These calculated values have been blurred a little, so none is exact

Within approximate HSE, an aluminum–vacancy defect pair (Al_Mg–V_Mg) in magnesium oxide is found to have a binding energy (positive if they attract) (between neutral defects) of 6.47 eV.
C on N's site next to Hf on Si's site in beta-Si3N4 (P63/m) was studied in approximate HSE, where its transition level above valence band (0/-1) equals 1.91 eV.
Within approximate HSE, a nitrogen–vacancy defect pair (N_O–V_Zn) in zinc oxide (remark: N_O–v_Zn can rearrange into a lower defect) is found to have a binding energy (positive if they attract) (N_O(0) + v_Zn(-2) → N_O–v_Zn(-2)) of 0.57 eV.
Within approximate HSE, an oxygen–tin defect pair (O_P–Sn_In) in indium phosphide is found to have a binding energy (positive if they attract) (O_P(+1) + Sn_In(+1) → O_P–Sn_In(+2)) of -0.39 eV.
A tin-vacancy complex (Sn_Si–V_Si) in silicon was studied in approximate HSE (remark: the host may rearrange around v_Si(-2)), where its binding energy (positive if they attract) (Sn_Si(0) + v_Si(-2) → Sn_Si–v_Si(-2)) equals 1.26 eV.
A beryllium–magnesium defect pair (Be_Al–Mg_Al) in aluminum nitride was studied in approximate HSE, where its transition level above valence band (+1/0) equals 0.5 eV.
V_Ni-mediated Nb_Ni diffusion in orthorhombic nickel monosilicide (Pnma, #62) was studied in approximate r²SCAN, where its migration barrier (along [0 1 0]) equals 1.76 eV.
A vacancy–hydrogen defect pair (V_O–Hᵢ) in hexagonal lanthanum oxide was studied in approximate HSE (remark: the atom fills the vacancy), where its transition level above valence band (+3/+1) equals 2.09 eV.
Within approximate HSE, a selenium–vacancy defect pair (Se_S–V_S) in 2H-molybdenum disulfide (remark: Se_S–v_S(-1) has its parts in two layers) is found to have a transition level above valence band (0/-1) of 0.65 eV.
A strontium–yttrium defect pair (Sr_Hf–Y_Zr) in ordered Hf₀.₅Zr₀.₅O₂ (Pc, #7) (ordered alloy structure) was studied in approximate HSE, where its binding energy (positive if they attract) (Sr_Hf(-2) + Y_Zr(-1) → Sr_Hf–Y_Zr(-3)) equals -0.29 eV.
V_As-mediated Se_As diffusion in ordered zinc-blende In₀.₅Ga₀.₅As (P-4m2, #115) (q = +2) was studied in approximate HSE (remark: The guest and the vacancy have formal charges of one sign, so they may repel, and be kept together only by the definition), where its migration barrier (within the (0 0 1) plane) equals 2.76 eV.
Within approximate HSE, an arsenic–nitrogen defect pair (As_Si–Nᵢ) in 4H-silicon carbide is found to have a transition level above valence band (+2/+1) of 0.22 eV.
Nb on Hf's site next to interstitial H in monoclinic HfO2 (P21/c) was studied in approximate HSE, where its binding energy (positive if they attract) (Nb_Hf(-1) + H_i(-1) → Nb_Hf–H_i(-2)) equals -0.3 eV.
Within approximate HSE, a chlorine–fluorine defect pair (Cl_O–F_O) in monoclinic gallium oxide is found to have a binding energy (positive if they attract) (Cl_O(+1) + F_O(+1) → Cl_O–F_O(+2)) of -0.16 eV.
Within approximate HSE, an yttrium–vacancy defect pair (Y_Ca–V_Ca) in cubic calcium fluoride (remark: the host may rearrange around Y_Ca–v_Ca(-3); at or just beyond a band edge in HSE06) is found to have a transition level above valence band (-1/-3) of 9.59 eV.
H migration by the interstitial mechanism in Ge (Fd-3m) (diamond-cubic, charge +1) was studied in approximate HSE, where its migration barrier (in all three dimensions) equals 0.25 eV.
Within approximate HSE, Fe on Ga's site next to Sn on Ga's site in wurtzite GaN (P63mc) is found to have a transition level above valence band (+1/0) of 2.23 eV.
Within approximate HSE, an aluminum–oxygen divacancy (V_Al–V_O) in rhombohedral lanthanum aluminate (remark: the host may rearrange around v_Al–v_O(+2); the host may rearrange around v_Al–v_O(+1)) is found to have a transition level above valence band (+2/+1) of 0.59 eV.
Within approximate HSE, a fluorine–vacancy defect pair (F_O–V_Ti) in antiferrodistortive strontium titanate (remark: sensitive to the host's soft mode; the perfect host can distort, which the reference lacks; the host may rearrange around F_O–v_Ti(0); F_O–v_Ti can rearrange into a lower defect; the host may rearrange around v_Ti(0); v_Ti can rearrange into a lower defect) is found to have a binding energy (positive if they attract) (between neutral defects) of 2.73 eV.
A magnesium–nitrogen defect pair (Mg_Al–N_O) in corundum (alumina) was studied in approximate HSE (remark: Mg_Al–N_O(+4) can rearrange into a lower defect; Mg_Al–N_O(+4) may not be converged), where its transition level above valence band (+4/+3) equals 0.62 eV.
Within approximate r²SCAN, V_Pt-mediated In_Pt diffusion in platinum is found to have a migration barrier (in all three dimensions) of 1.4 eV.
Within approximate HSE, interstitial O next to interstitial O in alpha-quartz SiO2 (P3221) (remark: O_i–O_i(-3) is lower with its parts further apart; O_i–O_i(-3) may not be converged) is found to have a transition level above valence band (-2/-3) of 7.43 eV.
Within approximate r²SCAN, diffusion of interstitial tantalum in anatase titanium dioxide (I4₁/amd, #141) (q = +5) (remark: In r2SCAN a form with the displaced host atom further from the guest, or the host further rearranged, lies up to 0.3 eV below the lowest compact form) is found to have a migration barrier (in all three dimensions) of 2.6 eV.
An aluminum–nitrogen defect pair (Al_In–N_O) in c-indium oxide was studied in approximate HSE, where its transition level above valence band (+2/+1) equals 1.47 eV.